# A fitted model's guesses for known or invented materials (not first-principles results)

When orthorhombic AgCr2F7 (#62) is calculated with ML-r2SCAN meta-GGA, the electron effective mass is 2.75 m₀.